Estimates for ideal, clean interfaces

crystal  functional  remark  ideal work of separation [J/m²]
Fdd2 PtF₄ (100) covered by Immm Ti₃B₄ (001)  ML-predicted r2SCAN+rVV10  this method failed a lab check: work of separation  4.65
Pnnm OsP₂ (010) covered by P6₃/mmc ZrNi₃ (0001)  ML-predicted r2SCAN+rVV10  this method failed a lab check: work of separation  3.43
Pm3̄m LaSn₃ (100) covered by P4/mmm TiAl (101)  ML-predicted r2SCAN+rVV10  -  2.3
P3̄m1 MgO₂H₂ (0001) covered by Fd3̄m ZrW₂ (110)  ML-predicted r2SCAN+rVV10  this method failed a lab check: work of separation  1.12
P6₃/mcm Hf₅Si₃ (101̄1) covered by Im3̄m Nb (110)  ML-predicted r2SCAN+rVV10  -  3.79
Pmn2₁ AgCu₂PS₄ (010) covered by P4/mmm TiAl (110)  ML-predicted r2SCAN+rVV10  this method failed a lab check: work of separation  2.15
R3̄ Pd₂₀Te₇ (011̄2) covered by Im3̄m Ta (110)  ML-predicted r2SCAN+rVV10  -  4.05
Cmcm NiB (111) covered by Pm3̄m HfIr₃ (100)  ML-predicted r2SCAN+rVV10  -  5.25
Pm3̄m HfIr₃ (111) covered by C2 Ni₅Ge₃ (110)  ML-predicted r2SCAN+rVV10  -  3.8
P4/mmm NbIr(100) on P4/mbm V3B2(100)  ML-predicted r2SCAN+rVV10  -  5.77
P3̄m1 SnSe₂ (0001) covered by Pm3̄m Ni₃Si (100)  ML-predicted r2SCAN+rVV10  this method failed a lab check: work of separation  3.01
P2₁/c SrNb₂O₆ (010) covered by Pm3̄m NdCd (110)  ML-predicted r2SCAN+rVV10  this method failed a lab check: work of separation  1.61
R3̄m SrNiF₆ (112̄0) covered by P6/mmm MgB₂ (101̄0)  ML-predicted r2SCAN+rVV10  this method failed a lab check: work of separation  4.14
Fm-3m PtSn2(111) on Pm-3m HfRu(111)  ML-predicted r2SCAN+rVV10  -  3.78
Fm3̄m PbTe (110) covered by I4̄2d AgAlTe₂ (101)  ML-predicted r2SCAN+rVV10  -  0.45
I4₁/amd Sn (110) covered by Pmmn Cu₃Sn (021)  ML-predicted r2SCAN+rVV10  -  1.52
I4/mcm Zr₂Ni (110) covered by Pm3̄m TiRe (111)  ML-predicted r2SCAN+rVV10  -  4.67
R3̄m Bi (0001) covered by Fd3̄m ZrMo₂ (111)  ML-predicted r2SCAN+rVV10  -  2.23
Fm-3m VH2(111) on F-43m AlSb(111)B  ML-predicted r2SCAN+rVV10  this method failed a lab check: work of separation  0.87
Pm3̄m FeRh (110) covered by Pnnm CuSe₂ (010)  ML-predicted r2SCAN+rVV10  -  2.53
Tl (0001) on top of rutile-structured GeO₂ (101)  ML-predicted r2SCAN+rVV10  this method failed a lab check: a work of adhesion's change between two substrates  0.84
Cmcm Hf₃AlN (021) covered by P2₁/m TaS₃ (102̄)  ML-predicted r2SCAN+rVV10  -  2.88
Pm3̄m LuPd (111) covered by P3̄m1 ZrTe₂ (0001)  ML-predicted r2SCAN+rVV10  -  1.4
Pm3̄m KMgF₃ (100) covered by P4₂/m La₂Pd₂O₅ (100)  ML-predicted r2SCAN+rVV10  -  0.68
P6/mmm CoSn (101̄0) covered by P4/mmm TiAl (110)  ML-predicted r2SCAN+rVV10  -  3.11
Pbcn W₂C (111) covered by P4/mmm NbRu (101)  ML-predicted r2SCAN+rVV10  -  4.71
Pm3̄m ZrRu (110) covered by Im3̄m Cs (110)  ML-predicted r2SCAN+rVV10  -  0.85
P3̄m1 SrMg₂N₂ (0001) covered by R3̄m MgB₉N (0001)  ML-predicted r2SCAN+rVV10  -  1.01
C2/m Zn₂V₂O₇ (111) covered by Pnma Ni₃B (001)  ML-predicted r2SCAN+rVV10  this method failed a lab check: work of separation  1.79
R3m NiS(11-20) on P-3m1 MgCl2(0001)  ML-predicted r2SCAN+rVV10  this method failed a lab check: work of separation  0.21
CoAl(110) on Ti2N(101) (anti-rutile structure)  ML-predicted r2SCAN+rVV10  this method has passed no lab check, and failed one on pairs that react  3.11
P6₃mc AlN (101̄0) covered by P3̄m1 Sm₂O₂Se (011̄1)  ML-predicted r2SCAN+rVV10  -  1.47